Formula, Symmetry, Case, Theory, Remark, Ionization potential [eV]
PaTl₂KS₄, P2/m, (211)-oriented surface, ML-r2SCAN+rVV10, -, 4.86
BaInTiNbO6, R3m, (11-23) surface, ML-r2SCAN+U+rVV10, -, 4.97
Cd₂Cl₃F, C2/m, (11-3)-oriented surface, ML-r2SCAN+rVV10, -, 7.85
Rb2ZnGeTe4, I-42m, (001) surface, ML-r2SCAN+rVV10, -, 3.79
LiCrF6, R-3, (01-1) surface, ML-r2SCAN+U, -, 9.00
K₆Sn₉P₃PtPb₂, P2₁, (010)-oriented surface, ML-r2SCAN+rVV10, -, 3.30
CsSc2TlCd2Te6, P-1, (012) surface, ML-DFT-r2SCAN, -, 4.78
Al4SbP3, I-42m, (102) surface, ML-r2SCAN+rVV10, -, 5.64
CrW2O6, C2/m, (11-1) surface, ML-DFT-r2SCAN, -, 5.19
ZrPbO₄, I4₁md, (110)-oriented surface, ML-DFT-r2SCAN, -, 7.64
KCaDyF6, Cmcm, (010) surface, ML-DFT-r2SCAN, 4f levels left out, 7.53
MgFr₂Te₂, P-3m1, (0001)-oriented surface, ML-r2SCAN+rVV10, -, 2.75
MgBr2, Fd-3m, (100) surface, ML-DFT-r2SCAN, -, 7.29
CdP₂O₆, P-31m, (10-12)-oriented surface, ML-DFT-r2SCAN, -, 7.75
PbB₂Se₄, I422, (112)-oriented surface, ML-DFT-r2SCAN, -, 5.69
Sb₂SeS₂, C2/m, (11-1)-oriented surface, ML-r2SCAN+rVV10, -, 5.46
Na2GaSn(PO4)3, Cc, (010) surface, ML-DFT-r2SCAN, -, 6.82
Al₂GaNiSiN₅, P2₁, (001)-oriented surface, ML-DFT-r2SCAN, -, 4.87
AuAgGeSe₃, Cc, (010)-oriented surface, ML-DFT-r2SCAN, -, 5.80
TaFeCd₂O₆, P2₁/c, (111)-oriented surface, ML-DFT-r2SCAN, -, 6.12
WO₃, P2₁3, (110)-oriented surface, ML-r2SCAN+U, -, 8.80
GdNaRb₂H₆, Fm-3m, (211)-oriented surface, ML-r2SCAN+rVV10, -, 4.37
CaO3, P-421m, (100) surface, ML-r2SCAN+rVV10, -, 5.26
SiAs4Te8, F-43m, (100) surface, ML-r2SCAN+rVV10, -, 4.87